Estimates, from a fitted model

# ML-estimated Debye temperature [kelvins]
Si0.08Ti0.92As = 418
La0.75Y0.25Cu0.97Sb2 (P4/nmm) = 227
Dy2Pd2In = 218
Bi2In3O2 (C2/m) = 150
Sc0.79Nb0.21Fe2 = 434
Ca2RuS4 = 303
SmBe3As3 = 393
NaAl3 = 420